Surrogate-model predictions for materials that may not exist (not first-principles results).

- Br1 Ca3 H5 in Cmcm, No. 63: ML-r2SCAN+rVV10 shifted to the HSE06 gap Abbe's number 18.0
- O6 Rb2 Sb2 Sr1 in C2/m, No. 12: ML-r2SCAN shifted to the HSE06 gap Abbe's number 13.4